CsCd(OCN)3 (space group Pnma) by ML-r²SCAN => vt 1.39 km s⁻¹
Hf3Zr2Ta3Ir8 (space group Pmmm) by ML-r²SCAN => Debye temperature 294 K